Estimated by a model fitted to DFT

crystal & system & theory & binding energy (positive if they attract) (S_Si(0) + Sr_Si(-2) → S_Si–Sr_Si(-2)) [eV] \\
\hline
4H-SiC & Sr in place of one Si atom beside substitutional S on the Si sublattice & estimated HSE06 & 0.84 \\